Estimates, from a fitted model

Columns: ML-estimated hardness H [gigapascals]; ML-estimated volume per atom [Å³]
CeCr4Al8 is 6.3, 15.92
YbNbMnTaZr is 4.22, 20.0
Ta0.64Ti2.36AlC2 [P63/mmc] is 7.0, 12.75
BaCl2O6 is 1.12, 16.24
Ca2Ni17 is 3.96, 12.55
ordered Cs0.125Li0.875Ge is 2.98, 21.8
Dy2Co0.08Ni1.7In is 4.42, 20.5
SmFe10.3Mo1.7 is 8.1, 13.58
NdCrB4 is 23.5, 10.43
Tl2Ge(PS3)2 is 0.72, 25.0
Al3Sn is 1.36, 19.58
Tb2Se3 is 2.87, 24.7
Ta0.97Nb0.03 [Im-3m] is 1.13, 18.01
SrMgAs is 3.41, 26.1
Nb3FeSi4Pd4Ni is 8.4, 14.12
Yb2Zr2O7 [Fd-3m] is 13.9, 12.61
Ti2Ni6B is 9.7, 11.12
Ti0.2Cr2.8Ir [Pm-3n] is 9.1, 12.93
Sr3YRhO6 is 8.0, 14.18
Cl7TcV3 is 2.20, 21.3
Ge0.1Cs0.9 is 0.278, 92.8
Ti4Co3.8Fe0.2Si7 is 12.5, 12.91
YMnB4 [Pbam] is 23.0, 9.69
SrSn(VO4)2 is 5.3, 14.65